Estimates, from a fitted model

Columns: ML-estimated highest optical phonon frequency [cm⁻¹]; ML-estimated indentation hardness [gigapascals]
Fe₁.₅₉Mg₀.₄₁SiO₄ | 976 7.6
Gd2MnMgO6 | 679 10.1
Al4 Gd3 O12 Tb1 | 775 12.9
Si5 Ti6 | 483 16.5
B3 Zr2 | 741 23.6
Cs1 O9 Ta1 Ti3 | 937 7.2
CuTe2F | 260 1.89
Ni₀.₄₁Fe₀.₅₉CO₃ | 1454 4.07